| Crystal | Theory | Free energy of solute segregation to grain boundaries [eV] |
|---|---|---|
| Zr solute in Ru at 650 K | ML-r2SCAN meta-GGA | -0.63 |
| Zr in Rh at 800 K | ML-r2SCAN meta-GGA | -0.53 |
| Ga in hcp Co at 850 K | ML-r2SCAN meta-GGA | -0.17 |
| F solute in Au at 750 K | ML-r2SCAN meta-GGA | -0.43 |
| Pb in Ru at 900 K | ML-r2SCAN meta-GGA | -0.99 |
| Rh in Cu at 800 K | ML-r2SCAN meta-GGA | -0.13 |
| P solute in Al at 550 K | ML-r2SCAN meta-GGA | -0.59 |
| Ni solute in Ru at 600 K | ML-r2SCAN meta-GGA | -0.38 |
| Ba solute in Ru at 500 K | ML-r2SCAN meta-GGA | -1.94 |
| Ga solute in Ag at 750 K | ML-r2SCAN meta-GGA | -0.19 |
| Se solute in Ag at 700 K | ML-r2SCAN meta-GGA | -0.31 |
| S solute in Cu at 400 K | ML-r2SCAN meta-GGA | -1.04 |
| Sb solute in Ag at 750 K | ML-r2SCAN meta-GGA | -0.15 |
| Pd in Al at 500 K | ML-r2SCAN meta-GGA | -0.38 |
| O solute in Pd at 400 K | ML-r2SCAN meta-GGA | -0.62 |
| In solute in Cu at 500 K | ML-r2SCAN meta-GGA | -0.56 |
| Tl in Ag at 400 K | ML-r2SCAN meta-GGA | -0.28 |
| Sb solute in Ta at 600 K | ML-r2SCAN meta-GGA | -0.72 |
| Ti in Rh at 500 K | ML-r2SCAN meta-GGA | -0.16 |
| Ca solute in Ni at 450 K | ML-r2SCAN meta-GGA | -1.64 |
| Os solute in Pt at 550 K | ML-r2SCAN meta-GGA | 0.01 |
| Li-doped hcp-Co at 750 K | ML-r2SCAN meta-GGA | -0.19 |
| La in Al at 900 K | ML-r2SCAN meta-GGA | -1.78 |
| O solute in Ti at 850 K | ML-r2SCAN meta-GGA | -0.07 |